Estimates for ideal, clean interfaces

Crystal  Theory  Remark  Result
film of Cu(001) on Mo-terminated Mo3Si(110) (A15 structure)  ML-r2SCAN+rVV10  this method has passed no lab check, and failed one on pairs that react  work of separation (WoS) 3.93 J m⁻²
Ti3Al(0001)/Bi2Te2Se(0001) stack  ML-r2SCAN+rVV10  this method failed a lab check: work of separation  work of interfacial separation 1.43 J m⁻²
ZrRh3(110)/Nb4O5(100) stack  ML-r2SCAN+rVV10  -  work of interfacial separation 4.26 J m⁻²
Ag3Sn(001)/RuO2(110) stack  ML-r2SCAN+rVV10  -  work of interfacial separation 1.45 J m⁻²
KLaO2(10-14)/hexagonal CdSe(11-20) stack  ML-r2SCAN+rVV10  -  work of interfacial separation 0.59 J m⁻²
tetragonal MoO2(100)/B13C2(0001) stack  ML-r2SCAN+rVV10  -  work of interfacial separation 3.99 J m⁻²
LaS(100)/PtTe2(0001) stack  ML-r2SCAN+rVV10  -  work of interfacial separation 1.07 J m⁻²
Fm-3m PbSe(111) on P63/mmc SrCuAs(0001)  ML-r2SCAN+rVV10  -  work of interfacial separation 1.9 J m⁻²
Fm-3m Rh(100) on Pm-3m Ba3SnO(111)  ML-r2SCAN+rVV10  -  work of interfacial separation 2.85 J m⁻²
P42/mnm MoO2(100) on P-3m1 Sm2O2Se(01-11)  ML-r2SCAN+rVV10  this method failed a lab check: work of separation  work of interfacial separation 0.9 J m⁻²
Fm-3m SrTe(100) on Fm-3m CdO(100)  ML-r2SCAN+rVV10  -  work of interfacial separation 0.76 J m⁻²
film of Ta(110) on Ta2C(01−11) (anti-CdI2 structure)  ML-r2SCAN+rVV10  this method has passed no lab check, and failed one on pairs that react  work of separation (WoS) 4.5 J m⁻²
TaSb2(10-1)/TiB(101) stack  ML-r2SCAN+rVV10  -  work of interfacial separation 2.87 J m⁻²
Fd-3m C(110) on R-3 Ba2BiSbO6(10-14)  ML-r2SCAN+rVV10  -  work of interfacial separation 1.96 J m⁻²
Bi2O2Te(103)/Sr2Ta2O7(010) stack  ML-r2SCAN+rVV10  -  work of interfacial separation 0.58 J m⁻²
NbSe2(0001)/CdAs2(100) stack  ML-r2SCAN+rVV10  this method failed a lab check: work of separation  work of interfacial separation 0.68 J m⁻²